Properties predicted by machine learning for materials that may not exist (not calculations)

formula; theory; remark; ΔE_form [eV per atom]
a-Zr–Si–O–N (27.4 at.% Zr, 7.7 at.% Si, 53.8 at.% O and 11 at.% N); ML-r²SCAN+rVV10; a learned potential made the glass; -3.14
amorphous Fe84Si16 oxide; ML-r²SCAN+rVV10; a learned potential made the glass; -2.24
FeWB amorphous alloy (atomic ratio Fe:W:B = 63:29:8); ML-r²SCAN; a learned potential made the glass; 0.25
a-Sn–Pb–O (23.4 at.% Sn, 14.9 at.% Pb and 61.7 at.% O); ML-r²SCAN+rVV10; a learned potential made the glass; -1.63
a-Si–W–O (27 at.% Si, 4.8 at.% W and 68.3 at.% O); ML-r²SCAN+rVV10; a learned potential made the glass; -2.81
amorphous Al61H39 at 2.086 g/cm³; ML-r²SCAN+rVV10; a learned potential made the glass; 0.01
amorphous Nb55Te37S8; ML-r²SCAN+rVV10; a learned potential made the glass; -0.32
amorphous La57Mg33Y10 oxide; ML-r²SCAN+rVV10; a learned potential made the glass; -3.41
amorphous H60Nb15N12B13 at 2.236 g/cm³; ML-r²SCAN+rVV10; a learned potential made the glass; -0.23
a-Bi–Ga–O (28 at.% Bi, 12 at.% Ga and 60 at.% O); ML-r²SCAN+rVV10; a learned potential made the glass; -1.47
amorphous Te58Ta24Fe18 oxide; ML-r²SCAN+rVV10; a learned potential made the glass; -1.78
a-PbTeSe (atomic ratio Pb:Te:Se = 71:18:11); ML-r²SCAN+rVV10; a learned potential made the glass; -0.18
amorphous Ge33Sn29Te21Se17; ML-r²SCAN+rVV10; a learned potential made the glass; -0.04
a-Si:H (59 at.% Si and 41 at.% H, 2.495 g/cc); ML-r²SCAN+rVV10; a learned potential made the glass; 0.27
amorphous Nb60Ta40 oxide; ML-r²SCAN+rVV10; a learned potential made the glass; -2.91
a-Hf–Ti–O (31 at.% Hf, 2.3 at.% Ti and 66.7 at.% O); ML-r²SCAN+rVV10; a learned potential made the glass; -3.71